These calculated values have been blurred a little, so none is exact

Formula  Symmetry  System  Method  Remark  Result
wurtzite GaN  P63mc  interstitial H next to interstitial N  approximate HSE06 hybrid DFT  -  charge-state transition level (+/0) referenced to the VBM 1.72 eV
α-quartz silica  -  Ge$_\text{Si}$–Ge$_\text{Si}$ pair  approximate HSE06 hybrid DFT  Ge_Si–Ge_Si(-2) has rearranged away from the named sites; some electrons of Ge_Si–Ge_Si(-2) may be the host's own; the host may rearrange around Ge_Si–Ge_Si(-2)  charge-state transition level (0/2-) referenced to the VBM 6.67 eV
zinc-blende boron nitride  -  O$_\text{N}$–V$_\text{N}$ pair  approximate HSE06 hybrid DFT  O_N–v_N can rearrange into a lower defect; v_N can rearrange into a lower defect  pair binding energy (energy cost of separating the pair) for Fermi level in the middle of the gap -0.43 eV
ordered Hf$_{0.5}$Zr$_{0.5}$O$_{2}$  Pc, no. 7  Al$_\text{Hf}$–F$_\text{O}$ pair, ordered alloy  approximate HSE06 hybrid DFT  -  charge-state transition level (0/-) referenced to the VBM 5.61 eV